Output of a DFT surrogate for real and hypothetical materials

Formula; Symmetry; System; Functional; Work function φ [eV]
Ta₃GeC; Cmcm; (010) face; ML-DFT-r2SCAN; 4.7
Ti3ScGaGe7; C2; (100) surface; ML-DFT-r2SCAN; 4.2